A fitted model's guesses for possibly hypothetical materials (not calculations)

intermetallic ScCu₅Zn₂ (No. 123) by ML-r2SCAN meta-GGA -> intraband plasma frequency 5.8 eV
intermetallic BaSrInSn (No. 38) by ML-r2SCAN meta-GGA -> intraband plasma frequency 2.0 eV
RhCuZn2 (Cmme) by ML-r2SCAN meta-GGA -> intraband plasma frequency 5.3 eV
vanadium aluminum bismuth sulfide (V₄AlBi₂S) (No. 187) by ML-r2SCAN meta-GGA -> intraband plasma frequency 2.0 eV
intermetallic VMoIrAg (No. 47) by ML-r2SCAN meta-GGA -> intraband plasma frequency 5.1 eV
intermetallic NiPd₄ (No. 166) by ML-r2SCAN meta-GGA -> intraband plasma frequency 6.3 eV
strontium holmium telluride (Sr₂Ho₃Te₆) (No. 43) by ML-r2SCAN meta-GGA -> intraband plasma frequency 2.1 eV
titanium tantalum carbide (TiTa₃C₄) (No. 221) by ML-r2SCAN, from the Fermi surface -> average unscreened plasma frequency 7.4 eV
intermetallic Co₁₃Pd₂ (No. 2) by ML-r2SCAN meta-GGA -> intraband plasma frequency 5.8 eV
niobium cobalt cadmium phosphide (NbCo₂CdP₃) (No. 129) by ML-r2SCAN+rVV10 -> intraband plasma frequency 3.5 eV
intermetallic Y₅CoBi₂ (No. 55) by ML-r2SCAN meta-GGA -> intraband plasma frequency 1.5 eV
Ta₅TiV₇Fe₆Re (No. 6) by ML-r2SCAN meta-GGA -> intraband plasma frequency 3.0 eV